Approximate values from a learned model for real and hypothetical materials (not simulated directly).

Within ML-r2SCAN, crystalline HfVN2 on Al2O3, interfacial oxygen 4.5 nm⁻² (remark: a learned potential made the glass) is found to have a unrelaxed work of separation of 3.93 J/m².
AuTc on HfO2, interfacial oxygen 4.5 nm⁻² was studied in ML-r2SCAN (remark: a learned potential made the glass), where its unrelaxed work of separation equals 2.47 J/m².
TaSi on amorphous Al2O3 with 4.5 O/nm² between them was studied in ML-r2SCAN (remark: a learned potential made the glass), where its unrelaxed work of separation equals 2.45 J/m².
Within ML-r2SCAN, largely disordered Zr3Al on amorphous Al2O3 (remark: a learned potential made the glass) is found to have a unrelaxed work of separation of 3.52 J/m².
largely disordered AlCu on Al2O3 was studied in ML-r2SCAN (remark: a learned potential made the glass), where its unrelaxed work of separation equals 1.81 J/m².
crystalline Hf3YC4 on ZrO2, interfacial oxygen 4.5 nm⁻² was studied in ML-r2SCAN (remark: a learned potential made the glass), where its unrelaxed work of separation equals 4.25 J/m².
Within ML-r2SCAN, crystalline NbC on ZrO2, interfacial oxygen 7 nm⁻² (remark: a learned potential made the glass) is found to have a unrelaxed work of separation of 3.07 J/m².
Within ML-r2SCAN, AuV on HfO2, interfacial oxygen 4.5 nm⁻² (remark: a learned potential made the glass) is found to have a unrelaxed work of separation of 2.95 J/m².
Within ML-r2SCAN, crystalline AuNb on HfO2, interfacial oxygen 7 nm⁻² (remark: a learned potential made the glass) is found to have a unrelaxed work of separation of 3.49 J/m².
Within ML-r2SCAN, Al3Pt on amorphous HfO2 with 2 O/nm² between them (remark: a learned potential made the glass) is found to have a unrelaxed work of separation of 2.84 J/m².
BaW on HfO2, interfacial oxygen 2 nm⁻² was studied in ML-r2SCAN (remark: a learned potential made the glass), where its unrelaxed work of separation equals 2.40 J/m².
BaIr on Al2O3 was studied in ML-r2SCAN (remark: a learned potential made the glass), where its unrelaxed work of separation equals 1.73 J/m².
Within ML-r2SCAN, crystalline WC on amorphous HfSiO4 (remark: a learned potential made the glass) is found to have a unrelaxed work of separation of 0.84 J/m².
crystalline MoC on SiO2 was studied in ML-r2SCAN (remark: a learned potential made the glass), where its unrelaxed work of separation equals 0.72 J/m².
SbY on HfSiO4 was studied in ML-r2SCAN (remark: a learned potential made the glass), where its unrelaxed work of separation equals 1.34 J/m².
Within ML-r2SCAN, largely disordered NiW on Al2O3, interfacial oxygen 7 nm⁻² (remark: a learned potential made the glass) is found to have a unrelaxed work of separation of 1.81 J/m².
Within ML-r2SCAN, crystalline Zr3ScC4 on HfO2, interfacial oxygen 2 nm⁻² (remark: a learned potential made the glass) is found to have a unrelaxed work of separation of 3.85 J/m².
Within ML-r2SCAN, crystalline Ta3WN4 on SiO2 (remark: a learned potential made the glass) is found to have a unrelaxed work of separation of 0.54 J/m².
Within ML-r2SCAN, crystalline W3TaN4 on HfO2, interfacial oxygen 7 nm⁻² (remark: a learned potential made the glass) is found to have a unrelaxed work of separation of 4.09 J/m².
Within ML-r2SCAN, W on amorphous ZrO2 with 7 O/nm² between them (remark: a learned potential made the glass) is found to have a unrelaxed work of separation of 3.01 J/m².
Au3Fe on Al2O3 was studied in ML-r2SCAN (remark: a learned potential made the glass), where its unrelaxed work of separation equals 0.69 J/m².
Within ML-r2SCAN, AlPb on Al2O3 (remark: a learned potential made the glass) is found to have a unrelaxed work of separation of 0.78 J/m².
crystalline TiZrC2 on amorphous HfO2 was studied in ML-r2SCAN (remark: a learned potential made the glass), where its unrelaxed work of separation equals 1.78 J/m².
crystalline TaZrC2 on ZrO2 was studied in ML-r2SCAN (remark: a learned potential made the glass), where its unrelaxed work of separation equals 2.06 J/m².